Estimated by a model fitted to DFT

D0a TaNi3(010)/hexagonal Re(0001) stack by surrogate r2SCAN+rVV10 => interface separation energy 5.02 J m-2
R-3m Tl2O(0001) on Fm-3m PbS(100) by surrogate r2SCAN+rVV10 => interface separation energy 0.44 J m-2